# Properties predicted by machine learning

Calculations on non-crystalline Ta0.52Mg0.39Ti0.09Ox with an ML model of a learned potential yield a mass density of 5.8 g cm⁻³.

Calculations on amorphous Ti58Si42 oxynitride with 40% N with an ML model of a learned potential yield a mass density of 3.7 g cm⁻³.

Calculations on non-crystalline Si0.48La0.45Mg0.07Ox with an ML model of a learned potential yield a mass density of 4.4 g cm⁻³.

Calculations on non-crystalline Ge–Si–Se–S (36 at.% Ge, 15 at.% Si, 36 at.% Se and 13 at.% S) with an ML model of a learned potential yield a mass density of 3.8 g cm⁻³.

With an ML model of a learned potential, we obtain for non-crystalline Ga–As–Sb–S (6 at.% Ga, 65 at.% As, 17 at.% Sb and 12 at.% S) a mass density of 4.9 g cm⁻³.

With an ML model of a learned potential, we obtain for amorphous Ga89Ta11 oxynitride with 40% N a mass density of 5.0 g cm⁻³.

With an ML model of a learned potential, we obtain for non-crystalline Ga–Ge–Sb–Te (25 at.% Ga, 23 at.% Ge, 5 at.% Sb and 47 at.% Te) a mass density of 5.2 g cm⁻³.

With an ML model of a learned potential, we obtain for non-crystalline Si-Ti-O-N (cation ratio Si:Ti = 79:21, N/(N+O) = 0.4) a mass density of 2.9 g cm⁻³.

With an ML model of a learned potential, we obtain for non-crystalline Al0.42Si0.41Y0.17Ox a mass density of 3.0 g cm⁻³.

Calculations on non-crystalline Ge–Si–Sb–Se (33 at.% Ge, 7 at.% Si, 17 at.% Sb and 43 at.% Se) with an ML model of a learned potential yield a mass density of 4.7 g cm⁻³.

Calculations on non-crystalline Si0.7Al0.22La0.08Ox with an ML model of a learned potential yield a mass density of 2.6 g cm⁻³.

With an ML model of a learned potential, we obtain for non-crystalline Si–Sb–Se (10 at.% Si, 45 at.% Sb and 45 at.% Se) a mass density of 4.9 g cm⁻³.

Calculations on non-crystalline Al–Ge–As (10 at.% Al, 83 at.% Ge and 7 at.% As) with an ML model of a learned potential yield a mass density of 4.7 g cm⁻³.

With an ML model of a learned potential, we obtain for amorphous Ge74Mg22Sc4 oxynitride with 10% N a mass density of 3.6 g cm⁻³.

With an ML model of a learned potential, we obtain for non-crystalline Mg–As–Sb (14 at.% Mg, 38 at.% As and 48 at.% Sb) a mass density of 5.3 g cm⁻³.

With an ML model of a learned potential, we obtain for non-crystalline Ta-Si-O-N (cation ratio Ta:Si = 70:30, N/(N+O) = 0.17) a mass density of 5.7 g cm⁻³.

Calculations on amorphous Al55Au26Ta19 oxynitride with 23% N with an ML model of a learned potential yield a mass density of 5.1 g cm⁻³.

With an ML model of a learned potential, we obtain for amorphous Sr86Ge14 oxide a mass density of 4.3 g cm⁻³.

Calculations on non-crystalline Mg0.56Al0.37Ti0.07Ox with an ML model of a learned potential yield a mass density of 3.0 g cm⁻³.

With an ML model of a learned potential, we obtain for non-crystalline Al0.6Ta0.27Ti0.09Si0.04Ox a mass density of 4.5 g cm⁻³.

With an ML model of a learned potential, we obtain for amorphous As20Te36S44 a mass density of 4.1 g cm⁻³.

Calculations on amorphous As79Al21 oxynitride with 37% N with an ML model of a learned potential yield a mass density of 3.9 g cm⁻³.

Calculations on non-crystalline Ge–Se–S (16 at.% Ge, 67 at.% Se and 17 at.% S) with an ML model of a learned potential yield a mass density of 3.6 g cm⁻³.

Calculations on non-crystalline Ga–Ge–S (8 at.% Ga, 20 at.% Ge and 72 at.% S) with an ML model of a learned potential yield a mass density of 2.5 g cm⁻³.

Calculations on non-crystalline As–Te (34 at.% As and 66 at.% Te) with an ML model of a learned potential yield a mass density of 5.5 g cm⁻³.

With an ML model of a learned potential, we obtain for non-crystalline Si-Al-O-N (cation ratio Si:Al = 63:37, N/(N+O) = 0.16) a mass density of 2.6 g cm⁻³.

Calculations on amorphous Ge37S33Te30 with an ML model of a learned potential yield a mass density of 4.2 g cm⁻³.

With an ML model of a learned potential, we obtain for amorphous Si37Sc32Ta31 oxynitride with 20% N a mass density of 4.8 g cm⁻³.

With an ML model of a learned potential, we obtain for amorphous Sb77Ta23 oxynitride with 34% N a mass density of 5.8 g cm⁻³.

With an ML model of a learned potential, we obtain for amorphous Sb11Si6S83 a mass density of 2.5 g cm⁻³.

With an ML model of a learned potential, we obtain for non-crystalline Si–Sb–Te (4 at.% Si, 19 at.% Sb and 77 at.% Te) a mass density of 5.8 g cm⁻³.

Calculations on non-crystalline SiMgOx (Si:Mg = 86:14) with an ML model of a learned potential yield a mass density of 2.3 g cm⁻³.